OsNiTa₆ (Pm-3, #200) was studied in ML-DFT (r2SCAN), where its shear modulus equals 111 GPa.
Within ML-DFT (r2SCAN), the (111) surface of Y6In2C (Fm-3m) is found to have a work function of 3.60 eV.
Al4Sn3Sb (Pm) was studied in ML-DFT (r2SCAN), where its plasma frequency equals 4.94 eV.
Within ML-DFT (r2SCAN), W₂B₃ (Cmcm, #63) is found to have a plasma frequency of 6.00 eV.
Mn₃TaRb₃O₇ (Cc, #9) was studied in ML-r2SCAN+U, where its bulk modulus equals 50.2 GPa.
Within ML-hybrid DFT (HSE06), the (101) surface plane of tetragonal V₂MnO₄ (I4₁/amd, #141) (from the bulk band edges) is found to have an ionization potential of 4.01 eV.
amorphous Al₂O₃ with an Ir₃Nb metal gate, with 2 interfacial O atoms per nm² was studied in ML-DFT (r2SCAN) (remark: a learned potential made the glass), where its unrelaxed work of separation equals 2.35 J/m².
Within an ML model of a dielectric-dependent hybrid + SOC, the NaTa₀.₅Sb₀.₅O₃/NaSbO₃ interface, coherently strained to (001)-oriented SrTiO₃ (remark: this method failed a lab check) is found to have an electron barrier from the first layer into the second of -2.17 eV.
Within ML-r2SCAN+rVV10, TlSe (2L) (remark: this method failed a lab check) is found to have a work of separation of 0.350 J/m².
RbKSe (Cmcm, #63) was studied in ML-r2SCAN+rVV10 (remark: without LO-TO splitting), where its top optical phonon equals 137 cm⁻¹.
Within ML-DFT (r2SCAN), Al₂Ga₃Ag₃ (C2/m, #12) is found to have an energy of formation of 0.04 eV per atom.
Within ML-hybrid DFT (HSE06), a H interstitial defect in CdHgSeTe (R3m, #160) (remark: further charges may be stable) is found to have a transition level above valence band (+1/0) of 0.39 eV.
Within ML-DFT (r2SCAN), MgTl2Pb (I4/mmm) is found to have an energy of formation of 0.00 eV per atom.
amorphous Al₂O₃ with a crystalline HfZrN₂ metal gate was studied in ML-DFT (r2SCAN) (remark: a learned potential made the glass), where its unrelaxed work of separation equals 1.18 J/m².
Na₄Cs₄Sb (I4/m, #87) was studied in ML-DFT (r2SCAN), where its shear modulus equals 3.60 GPa.
Within an ML model of the study of a defect (r2SCAN, against HSE06's band edges), C at the P position in MgP₂ (Pna2₁, #33) (remark: further charges may be stable) is found to have a defect's formation energy in mid-gap, under the growth that favours it of 2.32 eV.
Within ML-DFT (r2SCAN), Nb₂B₃ (Cmcm, #63) is found to have an energy of formation of -0.84 eV per atom.
Within ML-DFT (r2SCAN), Bi₂KHf₆ (P-62m, #189) is found to have a plasma frequency of 2.17 eV.
Within ML-r2SCAN+rVV10, a-La₀.₆₉Si₀.₃₁O₁.₁N₀.₃₇ (remark: a learned potential made the glass) is found to have a density of 5.52 g/cm³.
Within an ML model of a dielectric-dependent hybrid + SOC, the BaSn₀.₇₅Ge₀.₂₅O₃/BiAl₀.₂₅Y₀.₇₅O₃ interface, coherently strained to (001)-oriented PbZr₀.₅Ti₀.₅O₃ (remark: this method failed a lab check) is found to have a hole barrier from the first layer into the second of -1.45 eV.
Within ML-r2SCAN+rVV10, a-Si₅₉H₁₇O₁₇N₇ (ρ = 2.040 g/cm³) (remark: a learned potential made the glass) is found to have a Young's modulus of 73 GPa.
MgBaP₂O₇ (I4cm, #108) was studied in ML-r2SCAN0, where its estimated band gap equals 7.71 eV.
Ga₂MgTeSe₃ (P1, #1) was studied in ML-r2SCAN+rVV10 (remark: without LO-TO splitting), where its top optical phonon equals 290 cm⁻¹.
Within ML-r2SCAN+U, Pd₂Mo₆Ni₄Na₃O₂₇ (P2₁/m, #11) is found to have an energy of formation of -1.69 eV per atom.